Machine-learning estimates, not calculations

When Fm-3m Al(110) grown on I4₁/amd Mg₂NF(001) is calculated with surrogate r2SCAN+rVV10 (remark: this method failed a lab check: work of separation), the interfacial work of separation is 1.3 J m-2.
We ran surrogate r2SCAN+rVV10 on P6/mmm La₁₀Si₈O₃(10-10) grown on Pm-3m ScPt₃(111) and found that its interfacial work of separation is 3.07 J m-2.
We ran surrogate r2SCAN+rVV10 on Na(110) on SnO2-terminated BaSnO₃(001) (remark: this method failed a lab check: a work of adhesion's change between two substrates) and found that its interfacial work of separation is 1.83 J m-2.
When P6/mmm TiB2(0001) on Pm-3m HoTl(111) is calculated with surrogate r2SCAN+rVV10, the interfacial work of separation is 3.87 J m-2.
When Pmc2₁ AlInN₂(010) [wurtzite (10-10)] grown on Fm-3m Rb₂S(111) is calculated with surrogate r2SCAN+rVV10, the interfacial work of separation is 0.74 J m-2.
When Fd-3m LaMg₂(111) grown on P6₃/mmc Dy(0001) is calculated with surrogate r2SCAN+rVV10, the interfacial work of separation is 1.96 J m-2.
We ran surrogate r2SCAN+rVV10 on Fd-3m Bi₂Ru₂O₇(100) grown on Fd-3m ZnAl₂S₄(100) (remark: this method failed a lab check: work of separation) and found that its interfacial work of separation is 2.5 J m-2.
When Pnnm In4Se3(010) on R-3m CuCrO2(1-102) is calculated with surrogate r2SCAN+rVV10, the interfacial work of separation is 0.5 J m-2.
We ran surrogate r2SCAN+rVV10 on I-42d SiO₂(110) grown on Fddd RuAl₂(111) and found that its interfacial work of separation is 1.9 J m-2.
We ran surrogate r2SCAN+rVV10 on Cmcm AgCuS(100) on P3121 Se(10-10) and found that its interfacial work of separation is 0.3 J m-2.
When P2₁/m ZrTe₃(001) grown on I-42d CdGeAs₂(110) is calculated with surrogate r2SCAN+rVV10 (remark: this method failed a lab check: work of separation), the interfacial work of separation is 0.25 J m-2.
When Sb(0001) on YF₃(001) is calculated with surrogate r2SCAN+rVV10 (remark: this method failed a lab check: a work of adhesion's change between two substrates), the interfacial work of separation is 0.29 J m-2.